Surrogate-model predictions for possibly hypothetical materials (not first-principles results).

Crystal; Functional; Remark; W_sep [J m⁻²]
Cu3Au(111) on MgB2(10−11) (aluminium diboride structure); ML-r2SCAN+rVV10; this method failed a lab check; 2.67
film of Os(0001) on Ti2N(111); ML-r2SCAN+rVV10; this method failed a lab check; 4.27
film of CoAl(110) on LaScO3(010); ML-r2SCAN+rVV10; this method failed a lab check; 1.44
Ir(001) on BAs(110) (zinc blende structure); ML-r2SCAN+rVV10; this method failed a lab check; 3.52
film of In(101) on YF3(001); ML-r2SCAN+rVV10; this method failed a lab check; 0.44
Fe(110) on ZnF2(110) (rutile structure); ML-r2SCAN+rVV10; this method failed a lab check; 1.05
film of CuZn(110) on W2B(101); ML-r2SCAN+rVV10; this method failed a lab check; 3.83
film of Ag(111) on YB-terminated YB2(11−21); ML-r2SCAN+rVV10; this method failed a lab check; 2.14
Pb(111) on ZnF2(110) (rutile structure); ML-r2SCAN+rVV10; this method failed a lab check; 0.43
Al(001) on Mo-ended Mo2B(001) (CuAl2 structure); ML-r2SCAN+rVV10; this method failed a lab check; 4.18
Pd(001) on TiSi2(001) (C54 structure); ML-r2SCAN+rVV10; this method failed a lab check; 4.78
Ir(001) on O-ended PtCoO2(01−11) (delafossite structure); ML-r2SCAN+rVV10; this method failed a lab check; 2.95